Th2S5O15 in P4/nbm by ML-hybrid DFT (HSE06) => estimated energy band gap 5.52 eV
bilayer HfSe3 by ML-r2SCAN+rVV10 (remark: this method failed a lab check) => work of adhesion 0.339 J/m²
tetragonal Sr₂Sc₂Bi₂Se in I4/mmm, tetragonal by ML-r2SCAN+rVV10 => ωp 2.24 eV
a-SiO₂–AuHf interface by ML-DFT (r2SCAN) (remark: a learned potential made the glass; this method failed a lab check) => gate electrode EWF 3.99 eV
In₀.₅Al₀.₁₂₅Ga₀.₃₇₅As/InGaAs (62.5% In) heterojunction, (001) orientation, at the in-plane lattice constant of InP by ML-HSE06+SOC (remark: this method failed a lab check) => valence band lineup (first layer measured from the second layer) -0.09 eV
monoclinic Si₅Sn₆P₅ in P2, monoclinic by ML-hybrid DFT (HSE06) => estimated energy band gap 0.00 eV
tetragonal Rb₂CaSnCl₆ in P4, tetragonal by ML-GW (G₀W₀@r2SCAN) => estimated energy band gap 5.29 eV
rhombohedral Sr₄ZnO₅ in R3m, rhombohedral by ML-DFT (r2SCAN) (remark: without LO-TO splitting) => highest phonon wavenumber at q = 0 (without LO–TO splitting) 553 cm⁻¹